Task: estimate the ML-r²SCAN result for Li₄MnGe₂Se₆ (C2).
Answer: predicted band gap 1.84 eV

Q: What does ML-r²SCAN give for Sc4Fe3SnAuN4 (P4/mmm)?
A: The predicted band gap is 0.00 eV.

Q: What does ML-r²SCAN give for ZrTa10In2B3N9 (P-3m1)?
A: The predicted band gap is 0.00 eV.

Task: estimate the ML-r2SCAN+D4 result for HgBi₂ (P6/mmm).
Answer: predicted band gap 0.00 eV